Calculated results with some random noise added

We ran approximate HSE06 on a complex of N in place of one O atom and Ti substituting for Hf in o-HfO2 (Pca21) and found that its binding energy (positive if they attract) (N_O(+1) + Ti_Hf(0) → N_O–Ti_Hf(+1)) is 0.89 eV.